Estimated by a model fitted to DFT

{"formula": "SiC(110) (F4̄3m) with an YZn(110) (Pm3̄m) overlayer", "xc": "estimated r²SCAN+rVV10", "remark": "this method failed a lab check: work of separation", "separation work [J/m²]": 3.1}
{"formula": "SrTiN₂(001) (P4/nmm) with a Cu₂ZnGeSe₄(001) (I4̄2m) overlayer", "xc": "estimated r²SCAN+rVV10", "separation work [J/m²]": 1.1}